Within ML-r2SCAN, Pd dissolved in W at 600 K is found to have a grain boundary segregation free energy of -1.5 eV. YRh on top of Si(100), with interfacial Li was studied in ML-r2SCAN, where its interfacial energy equals -0.3 J/m^2. amorphous Fe73Ta14B13 was studied in ML-r2SCAN (remark: a learned potential made the glass; the modulus is about 15% above a fully relaxed glass's), where its Young's modulus of elasticity equals 160 GPa. Within ML-r2SCAN, a neutral Zr vacancy in ZrNi2Si2 (I4/mmm) (Zr-rich) is found to have an E_f of 4.4 eV. tetragonal Rb2HgSnO4 (rubidium mercury tin oxide) (I-4) was studied in ML-r2SCAN, where its formation enthalpy equals -1.4 eV atom⁻¹. Within ML-HSE06, a beryllium-on-arsenic antisite in tetragonal BeSnAs2 (beryllium tin arsenide) (I-42d) (remark: further charges may be stable) is found to have an ε(-/0) − E_v of 0.4 eV. The (001) surface of GaTa3O9 (Pmma) was studied in ML-r2SCAN, where its ionization potential (IP) equals 7.6 eV. The (010) surface of orthorhombic Ca2Rh3Be5 intermetallic (Ibam) was studied in ML-r2SCAN, where its work function Φ equals 3.3 eV. amorphous Ge9Te48Se43 (at.%) was studied in ML-r2SCAN+rVV10 (remark: a learned potential made the glass), where its ΔE_f equals 0.0 eV atom⁻¹. the CdSe/In0.5625Al0.1875Ga0.25P heterojunction on GaAs(001) was studied in ML-HSE06 with spin–orbit coupling (remark: this method failed a lab check), where its valence band offset ΔE_v (positive if lower in In0.5625Al0.1875Ga0.25P) equals 0.0 eV. Fd-3m Ge(110) on I-42d CuGaS2(101) was studied in ML-r2SCAN+rVV10 with HSE06 band edges, where its valence band offset ΔE_v (positive if lower in CuGaS2) equals 1.1 eV. Within ML-r2SCAN, VNi2Ga on Ge(001) is found to have an interfacial energy of 0.6 J/m^2. Within ML-r2SCAN+rVV10, pyrochlore Bi2Ir2O7(110) on top of orthorhombic BaCu2S2(101) (remark: this method failed a lab check) is found to have an interfacial work of separation of 1.4 J/m^2. Within ML-r2SCAN+rVV10 with HSE06 band edges, In(101)/Al2O3(01−12) (corundum structure) is found to have an n-SBH of 3.7 eV. Arsenic-site oxygen in orthorhombic As2Si (Pbam) was studied in ML-r2SCAN+rVV10 with HSE06 band edges (remark: further charges may be stable), where its ε(-/0) − E_v equals 1.0 eV. Within ML-r2SCAN, amorphous W34Te58S8 (at.%) (remark: a learned potential made the glass) is found to have a DC dielectric constant of 18. Phosphorus-site oxygen in hexagonal CaCuP (calcium copper phosphide) (P63/mmc) was studied in ML-r2SCAN with HSE06 band edges (remark: further charges may be stable), where its ε(-/0) − E_v equals 0.2 eV. Yttrium-site magnesium in monoclinic O7Si2Y2 (C2/m) was studied in ML-HSE06 (remark: further charges may be stable), where its ε(-/0) − E_v equals 0.9 eV. Within ML-r2SCAN, Ca2Pd5P2 (P4/mmm) is found to have a modulus of rigidity (G) of 48 GPa. The (10-11) surface of hexagonal Fe3GaZn2 intermetallic (P6/mmm) was studied in ML-r2SCAN, where its work function Φ equals 4.3 eV. Within ML-r2SCAN+rVV10 with HSE06 band edges, Fe(110)/1L-Sb2Te3 (remark: this method failed a lab check) is found to have an n-SBH of -0.3 eV. Se on Br's site in SrAgBr2Cl (P21/m) was studied in an ML model of the study of a defect (r2SCAN+rVV10, against HSE06's band edges, with one trapped carrier's self-interaction removed) (remark: further charges may be stable), where its defect formation energy E_f (E_F at midgap, most favorable chemical potentials) equals 1.0 eV. monoclinic ordered K0.5Rb0.5SmSeS (Cm) was studied in ML-HSE06, where its electronic dielectric constant equals 4.7. Within ML-r2SCAN+rVV10 with HSE06 band edges, Au(111)/Li2SiO3(100) (lithium metasilicate structure) is found to have an n-SBH of 4.5 eV.